# Learned estimates of DFT results for real and hypothetical materials (not calculations)

Task: estimate the ML-r²SCAN result for the interchange of one Cu atom and one Sc atom in copper scandium oxide (space group R-3m) (charge: 0).
Answer: close anti-site pair energy 3.06 eV

Q: What does ML-r²SCAN give for the interchange of one Zn atom and one Sr atom in strontium zinc oxide Sr3Zn2O5 (space group Ccce) (charge: 0)?
A: The close anti-site pair energy is 2.43 eV.

Q: What does ML-r²SCAN give for the interchange of one Rh atom and one In atom in intermetallic RhPtIn (space group P31m) (charge: 0)?
A: The close anti-site pair energy is 0.96 eV.

Task: estimate the ML-r2SCAN+U result for Ni and Sn on each other's sites in Y2NiSnO6 (space group P21/c) (charge: 0).
Answer: close anti-site pair energy 0.81 eV

Q: What does ML-r²SCAN give for the interchange of one As atom and one K atom in potassium manganese arsenide KMnAs (space group P4/nmm) (charge: 0)?
A: The close anti-site pair energy is 5.21 eV.

Task: estimate the ML-r²SCAN result for the interchange of one Zr atom and one Li atom in lithium metazirconate (space group C2/m) (charge: 0).
Answer: close anti-site pair energy 1.59 eV

Q: What does ML-r²SCAN give for the interchange of one Co atom and one Zn atom in intermetallic Mg2Co2InZn5 (space group P4/mbm) (charge: 0)?
A: The close anti-site pair energy is 0.05 eV.

Q: What does ML-r²SCAN give for Mn and Sc on each other's sites in Ti3ScMn2O (space group Fd-3m) (charge: 0)?
A: The close anti-site pair energy is 1.53 eV.

Task: estimate the ML-r²SCAN result for the interchange of one O atom and one W atom in gallium iridium tungsten oxide GaIrWO6 (space group P4_2nm) (charge: 0).
Answer: close anti-site pair energy 9.52 eV

Task: estimate the ML-r²SCAN result for the interchange of one Ge atom and one Zn atom in calcium zinc germanide CaZnGe (space group P6_3mc) (charge: 0).
Answer: close anti-site pair energy 1.13 eV

Q: What does ML-r2SCAN+rVV10 give for the interchange of one Si atom and one Mo atom in Mo3Ga3Si2As (space group C2) (charge: 0)?
A: The close anti-site pair energy is 2.92 eV.

Task: estimate the ML-r²SCAN result for the interchange of one Ti atom and one Al atom in titanium aluminum silicide Ti5Al4Si (space group P4/m) (charge: 0).
Answer: close anti-site pair energy 1.14 eV